Estimates, from a fitted model

For each compound: ML-estimated highest phonon frequency [cm⁻¹]; ML-estimated bulk modulus [gigapascals]
FeSb0.7As0.3 = 290 100
HgSc2S4 = 370 83
Li2FePbO4 = 637 89
SmLaO3 = 575 136
LiFeSb = 305 49.5
LiGd(CO3)2 = 1480 84
NbPdGe = 270 178
Rb2BaGeO4 = 751 51
Sb0.2Ta0.8F4 = 789 17.4
B2AsP = 795 163
LuTiPd = 232 107
Sr9Sn7As2O28 = 813 152
Zn2InSbO6 = 709 174
Mg0.69Cu0.31Cr2O4 = 694 173
MgPRb = 330 30.1
Cs2Hf0.99Re0.01Cl6 = 320 12.4